Estimates from a network trained on simulations for real and hypothetical materials (not simulated directly)

At the ML-DFT-r2SCAN level, the point defect V_N^0 in Y2In3N5 [No. 166] (N-rich) shows a formation energy of 1.3 eV.
According to ML-r²SCAN+rVV10, the point defect V_F^0 in K2LiAgGe2F12 [No. 13] (F-rich) has a formation energy of 4.5 eV.
At the ML-DFT-r2SCAN level, a neutral Cs vacancy in Cs9SbTe3 [Pm-3m] (Cs-rich) shows a formation energy of 1.0 eV.
According to ML-DFT-r2SCAN, a neutral Te vacancy in MnTe2 [Pa-3] (Te-rich) has a formation energy of 1.3 eV.
According to ML-DFT-r2SCAN, a neutral Sm vacancy in Sm2Fe12P7 [P-6] (Sm-rich) has a formation energy of 3.3 eV.
According to ML-r²SCAN+rVV10, a neutral S vacancy in RaAc2S4 [P-1] (S-rich) has a formation energy of 4.9 eV.
At the ML-DFT-r2SCAN level, the point defect V_S^0 in Ra4CuGaS3 [No. 164] (S-rich) shows a formation energy of 4.9 eV.
According to ML-DFT-r2SCAN, the point defect V_Ba^0 in Ba2Pd2Al3 [No. 12] (Ba-rich) has a formation energy of 1.8 eV.